Estimated by a model fitted to DFT

{"formula": "thorium(111) grown on lithium selenide (111)", "xc": "ML-predicted r2SCAN+rVV10", "remark": "this method failed a lab check: work of separation", "interface separation energy [J m⁻²]": 0.6}
{"formula": "PdGa(111) grown on bcc tungsten(111)", "xc": "ML-predicted r2SCAN+rVV10", "interface separation energy [J m⁻²]": 4.2}
{"formula": "praseodymium oxyiodide (001) grown on RbDyS₂(0001)", "xc": "ML-predicted r2SCAN+rVV10", "interface separation energy [J m⁻²]": 0.1}
{"formula": "diniobium carbide (100) grown on AlTi₄N₃(0001)", "xc": "ML-predicted r2SCAN+rVV10", "interface separation energy [J m⁻²]": 3.6}
{"formula": "interface between iridium(001) and rock salt-type potassium chloride (001)", "xc": "ML-predicted r2SCAN+rVV10", "remark": "this method failed a lab check: a work of adhesion's change between two substrates", "work of interfacial separation per unit area [J m⁻²]": 0.5}
{"formula": "palladium monotelluride (101̄0) grown on calcium sulfide (100)", "xc": "ML-predicted r2SCAN+rVV10", "remark": "this method failed a lab check: work of separation", "interface separation energy [J m⁻²]": 0.4}
{"formula": "C2/m CuAl(11-2) on P6/mmm ScB2(10-11)", "xc": "ML-predicted r2SCAN+rVV10", "interface separation energy [J m⁻²]": 3.1}
{"formula": "CuZn(110) on Al-ended Ti3AlC2(0001) (312 MAX structure)", "xc": "ML-predicted r2SCAN+rVV10", "remark": "this method has passed no lab check, and failed one on pairs that react", "work of interfacial separation per unit area [J m⁻²]": 2.6}
{"formula": "R-3 ScCl3(0001) on R-3m Ba3P2O8(0001)", "xc": "ML-predicted r2SCAN+rVV10", "interface separation energy [J m⁻²]": 0.2}
{"formula": "molybdenum(100) grown on lithium fluoride (100)", "xc": "ML-predicted r2SCAN+rVV10", "remark": "this method failed a lab check: work of separation", "interface separation energy [J m⁻²]": 0.6}
{"formula": "strontium molybdate (001) grown on calcium oxide (100)", "xc": "ML-predicted r2SCAN+rVV10", "interface separation energy [J m⁻²]": 0.6}
{"formula": "HgIn(101̄4) grown on CaGa₂As₂(101̄4)", "xc": "ML-predicted r2SCAN+rVV10", "remark": "this method failed a lab check: work of separation", "interface separation energy [J m⁻²]": 0.9}
{"formula": "scandium diboride (112̄0) grown on lanthanum dihydride (111)", "xc": "ML-predicted r2SCAN+rVV10", "interface separation energy [J m⁻²]": 2}
{"formula": "aluminum phosphide (100) grown on rhombohedral molybdenum disulfide (0001)", "xc": "ML-predicted r2SCAN+rVV10", "interface separation energy [J m⁻²]": 0.4}
{"formula": "P4/mmm FeNi(101) on I4/mcm CoSn2(101)", "xc": "ML-predicted r2SCAN+rVV10", "interface separation energy [J m⁻²]": 2.7}
{"formula": "BaMoO₃(100) grown on dinickel boride (101)", "xc": "ML-predicted r2SCAN+rVV10", "interface separation energy [J m⁻²]": 2.3}
{"formula": "hafnium monosilicide (210) grown on hafnium disilicide (010)", "xc": "ML-predicted r2SCAN+rVV10", "interface separation energy [J m⁻²]": 3.2}
{"formula": "TiRe(100) grown on yttrium tetraboride (001)", "xc": "ML-predicted r2SCAN+rVV10", "interface separation energy [J m⁻²]": 5.8}
{"formula": "PtCoO₂(011̄2) grown on YCuO₂(112̄0)", "xc": "ML-predicted r2SCAN+rVV10", "remark": "this method failed a lab check: work of separation", "interface separation energy [J m⁻²]": 1.5}
{"formula": "P2/c YTaO4(010) on P4mm PbTiO3(100)", "xc": "ML-predicted r2SCAN+rVV10", "interface separation energy [J m⁻²]": 1.1}
{"formula": "Pm-3m ZrIr3(111) on Fm-3m LaBi(100)", "xc": "ML-predicted r2SCAN+rVV10", "interface separation energy [J m⁻²]": 2.4}
{"formula": "Pnnm CuSe2(010) on Pnma Ba3GeO(010)", "xc": "ML-predicted r2SCAN+rVV10", "remark": "this method failed a lab check: work of separation", "interface separation energy [J m⁻²]": 1.1}
{"formula": "nickel(110) grown on strontium pyroniobate (010)", "xc": "ML-predicted r2SCAN+rVV10", "remark": "this method failed a lab check: work of separation", "interface separation energy [J m⁻²]": 1.1}
{"formula": "bismuth iridate (110) grown on triiron aluminide (110)", "xc": "ML-predicted r2SCAN+rVV10", "interface separation energy [J m⁻²]": 3.7}